Ba2(Te2O5)(TeO3) [P-1, No. 2] by ML-r²SCAN => Debye temperature (ΘD) 194 K
Hf6Si6NiRh [Pm, No. 6] by ML-r²SCAN => average speed of sound 3.38 km/s
Sr4AuRuO8 [Cmmm, No. 65], temp. 300 K by ML-r²SCAN => phononic part of the thermal conductivity 2.44 W m⁻¹ K⁻¹
Lu9V6C14 [C2/m, No. 12] by ML-r²SCAN => ρ 9.2 g/cm^3
TiMnCoRh [F-43m, No. 216] by ML-r²SCAN => transverse elastic wave velocity vt 3.16 km/s
Hg2UCl5 [I4/mmm, No. 139] by ML-r²SCAN+rVV10 => ε″ (interband, 0.5 eV) 1.01
VCo2F6 [P-1], at 300 K by ML-r²SCAN+U => phononic part of the thermal conductivity 6.0 W m⁻¹ K⁻¹
Mg4RhCa2Au [R-3m] by ML-r²SCAN => unscreened intraband plasma energy 4.68 eV